In place of calculations or measurements, all entries below give a machine-learned model's estimate of what the named method would yield. Some random noise has been added.

Estimated dopant segregation energy (positive if the dopant prefers the semiconductor interior to every interface site) for In substituting for Si at the Si(111) face beneath a layer of MoNi4 (remark: an idealized interface) (ML-r2SCAN): about -1.6 eV.
If ML-r2SCAN is used for one B atom in an interstitial position at the SiGe(001) face beneath a layer of amorphous Ti0.8Si0.2O2 (remark: an idealized interface; a learned potential made the glass), the resulting segregation energy (negative when the best interface site is more stable than a site inside the semiconductor) is about -4.1 eV.
Evaluating the interfacial segregation energy for the H_i defect at the junction of SrSi and Ge(001) (remark: an idealized interface) with ML-r2SCAN gives -1.2 eV.
We report the ML-r2SCAN segregation energy (final minus initial energy as the dopant leaves the semiconductor interior for the best interface site) for an interstitial Hf atom located at the SiGe(001)/YCu2 (relaxed from COD 2310298) boundary (remark: an idealized interface) as -2.9 eV.
The value we adopt for the ML-r2SCAN best-site segregation energy of the O interstitial at the buried interface of VIr3-covered SiGe(110) (remark: an idealized interface) is -0.5 eV.
Going by ML-r2SCAN, the dopant segregation energy (positive if the dopant prefers the semiconductor interior to every interface site) for the Rh2Ge/SiGe(001) interface with the Au interstitial (remark: an idealized interface) should be -1.9 eV.
Question: For interstitial Ru sitting between the IrSi (MnP type) film and the Si(110) surface (remark: an idealized interface), what is the interfacial dopant segregation energy in ML-r2SCAN? Answer: -2.4 eV.
If ML-r2SCAN is used for the Ni interstitial at the boundary between Si(001) and a film of V3Ge (relaxed from COD 1538974) (remark: an idealized interface), the resulting segregation energy (best interface site versus semiconductor bulk, negative values favour pile-up) is -1.6 eV.
The short answer is that the ML-r2SCAN segregation energy per atom (most stable interface position minus a position inside the semiconductor) for Zn substituting for Si at the plane of contact between Au and Si(111) (remark: an idealized interface) is -1.1 eV.
Using ML-r2SCAN, we find that the interfacial dopant segregation energy for substitutional Bi where Tm (hcp) meets SiGe(110) (remark: an idealized interface) is -2.0 eV.
System: Zn on the Si sublattice placed at the NiGe (MnP type)-on-Si(001) interface (remark: an idealized interface); functional: ML-r2SCAN; segregation energy per dopant atom: about -1.4 eV.
If ML-r2SCAN is used for Ru at an interstitial site at the interface of CoSi on Ge(001) (remark: an idealized interface), the resulting segregation energy (energy change on moving the dopant from inside the semiconductor to its most stable interface site) is about -2.77 eV.
